Estimates, from a fitted model

Columns: ML-estimated lattice parameter a [Å]; ML-estimated highest phonon frequency [cm^-1]
C6 Ga4 Zr3 (#160) 3.328, 770
Mg1 N2 Os1 (#194) 3.166, 730
Ba1 K6 Te4 (#186) 9.82, 140
ReC0.3N0.7H0.7 (#166) 3.372, 1700
Gd2 Se7 Sn2 (#227) 10.37, 220
CoHg(OCN)4 (I-4) 11.14, 2400
Br2 Cu3 Ni2 O4 (#139) 4.742, 620
B3 Ca3 Fe1 O9 (#148) 9.55, 1300
Sc0.28Ga0.72N (#186) 3.535, 710
N2P0.8As0.2C (#194) 8.69, 2000
Fe0.15Mg0.85Sb2O4 (P42/mbc) 8.90, 730
Nd2Zr1.39Ti0.61O7 (Fd-3m) 10.67, 780
Ge1 O7 Tb2 Zn2 (#113) 7.89, 770
Ta3.7Nb1.3Si3 (#140) 6.64, 460
Tl21 Zn25 (#167) 7.49, 140
Ca1 O12 P4 Rb2 (#125) 9.29, 1200